Machine-learning estimates, not calculations

Cl on C's site next to S on C's site in 4H-SiC was studied in ML-HSE06, where its reaction energy gain for Cl_C(0) + S_C(0) → Cl_C–S_C(0) equals 0.72 eV.
A complex of one Nb atom in place of a host Hf atom and the Cu_Hf substitutional defect at nearest-neighbour separation in monoclinic HfO2 was studied in ML-predicted HSE06, where its equilibrium binding energy at the conduction band's bottom equals -0.41 eV.